Properties predicted by machine learning for real and hypothetical materials (not first-principles results):

We ran an ML model of the study of a defect (r²SCAN+rVV10, against HSE06's band edges) on Ge_{Sb} in rhombohedral Sb2Te3 [R-3m, no. 166] (remark: further charges may be stable) and found that its ΔHf of the defect at EF = E_VBM + Eg/2 in its most favorable growth limit is -0.23 eV.
We ran ML-r²SCAN+rVV10 with HSE06 band edges on H_{i} in monoclinic In3AsP2 [Cc, no. 9] (Δμ at the growth limit of lowest defect ΔHf) (remark: further charges may be stable) and found that its energy of defect formation with the Fermi level at the gap centre is 1.47 eV.
We ran ML-r²SCAN with HSE06 band edges on Be_{Ba} in cubic Ba2BeO3 [I213, no. 199] (Δμ at the growth limit of lowest defect ΔHf) (remark: further charges may be stable) and found that its energy of defect formation with the Fermi level at the gap centre is 2.24 eV.
When V_{S} in monoclinic P2TeS2 [C2/m, no. 12] (Δμ at the growth limit of lowest defect ΔHf) is calculated with ML-r²SCAN+rVV10 with HSE06 band edges (remark: further charges may be stable), the energy of defect formation with the Fermi level at the gap centre is 0.88 eV.
When Si on Sn's site in Zn2SnO4 [Imma] (in the growth that favours it most) is calculated with ML-r²SCAN with HSE06 band edges (remark: further charges may be stable), the energy of defect formation with the Fermi level at the gap centre is 1.39 eV.
When Zr_{Ta} in rhombohedral LiTaO3 [R3c, no. 161] is calculated with an ML model of the study of a defect (r²SCAN, against HSE06's band edges, with one trapped carrier's self-interaction removed) (remark: further charges may be stable), the ΔHf of the defect at EF = E_VBM + Eg/2 in its most favorable growth limit is 0.30 eV.
We ran ML-r²SCAN+rVV10 with HSE06 band edges on Al on Ge's site in GeSe [Pnma] (in the growth that favours it most) (remark: further charges may be stable) and found that its energy of defect formation with the Fermi level at the gap centre is 1.56 eV.
We ran ML-r²SCAN with HSE06 band edges on Zr on La's site in Ba2LaBiO6 [C2/m] (in the growth that favours it most) (remark: further charges may be stable) and found that its energy of defect formation with the Fermi level at the gap centre is 0.13 eV.
When N_{O} in orthorhombic ZnV2O6 [Pbcn, no. 60] (Δμ at the growth limit of lowest defect ΔHf) is calculated with ML-r²SCAN with HSE06 band edges (remark: further charges may be stable), the energy of defect formation with the Fermi level at the gap centre is 3.75 eV.
When Hf_{Sc} in monoclinic K2Sc2ZrS6 [C2/m, no. 12] (Δμ at the growth limit of lowest defect ΔHf) is calculated with ML-r²SCAN+rVV10 with HSE06 band edges (remark: further charges may be stable), the energy of defect formation with the Fermi level at the gap centre is -0.79 eV.
We ran ML-r²SCAN with HSE06 band edges on interstitial P in BaAgP [P63/mmc] (in the growth that favours it most) (remark: further charges may be stable) and found that its energy of defect formation with the Fermi level at the gap centre is 0.95 eV.
We ran an ML model of the study of a defect (r²SCAN+rVV10, against HSE06's band edges) on Ge_{As} in triclinic As2S3 [P-1, no. 2] (remark: further charges may be stable) and found that its ΔHf of the defect at EF = E_VBM + Eg/2 in its most favorable growth limit is 0.77 eV.
When C_{P} in cubic Ga7AlP8 [F-43m, no. 216] (Δμ at the growth limit of lowest defect ΔHf) is calculated with ML-r²SCAN with HSE06 band edges (remark: further charges may be stable), the energy of defect formation with the Fermi level at the gap centre is 1.16 eV.
When Hf_{Sb} in rhombohedral Sb2TeSe2 [R3m, no. 160] is calculated with an ML model of the study of a defect (r²SCAN+rVV10, against HSE06's band edges) (remark: further charges may be stable), the ΔHf of the defect at EF = E_VBM + Eg/2 in its most favorable growth limit is 0.40 eV.
We ran ML-r²SCAN with HSE06 band edges on W_{i} in orthorhombic RbW2O5(AsO4) [P212121, no. 19] (Δμ at the growth limit of lowest defect ΔHf) (remark: further charges may be stable) and found that its energy of defect formation with the Fermi level at the gap centre is -0.66 eV.
When V_{Zr} in triclinic Cd4ZrAs4 [P-1, no. 2] (Δμ at the growth limit of lowest defect ΔHf) is calculated with ML-r²SCAN with HSE06 band edges (remark: further charges may be stable), the energy of defect formation with the Fermi level at the gap centre is 1.48 eV.
When Mn on Bi's site in Bi4As2Se3 [P-3m1] is calculated with an ML model of the study of a defect (r²SCAN+rVV10, against HSE06's band edges) (remark: further charges may be stable), the ΔHf of the defect at EF = E_VBM + Eg/2 in its most favorable growth limit is 0.67 eV.
When Li on Zn's site in Zn2TeSe [Cm] (in the growth that favours it most) is calculated with ML-r²SCAN+rVV10 with HSE06 band edges (remark: further charges may be stable), the energy of defect formation with the Fermi level at the gap centre is -0.08 eV.
We ran an ML model of the study of a defect (r²SCAN, against HSE06's band edges) on Ag on Mg's site in Mg2GeS4 [Pnma] (remark: further charges may be stable) and found that its ΔHf of the defect at EF = E_VBM + Eg/2 in its most favorable growth limit is 0.40 eV.
When Sb on Te's site in Na2HgSiTe2Se2 [C2] is calculated with an ML model of the study of a defect (r²SCAN, against HSE06's band edges) (remark: further charges may be stable), the ΔHf of the defect at EF = E_VBM + Eg/2 in its most favorable growth limit is 0.96 eV.
We ran ML-r²SCAN with HSE06 band edges on Mg vacancy in MgZr2O5 [Cmcm] (in the growth that favours it most) (remark: further charges may be stable) and found that its energy of defect formation with the Fermi level at the gap centre is 1.72 eV.
When O_{N} in hexagonal Ca6GaN5 [P63/mcm, no. 193] (Δμ at the growth limit of lowest defect ΔHf) is calculated with ML-r²SCAN with HSE06 band edges (remark: further charges may be stable), the energy of defect formation with the Fermi level at the gap centre is -0.52 eV.
When Sn_{i} in triclinic K4SnSiSe6 [P1, no. 1] (Δμ at the growth limit of lowest defect ΔHf) is calculated with ML-r²SCAN with HSE06 band edges (remark: further charges may be stable), the energy of defect formation with the Fermi level at the gap centre is 1.71 eV.
We ran ML-r²SCAN with HSE06 band edges on O vacancy in PtRuO4 [I41md] (in the growth that favours it most) (remark: further charges may be stable) and found that its energy of defect formation with the Fermi level at the gap centre is 1.91 eV.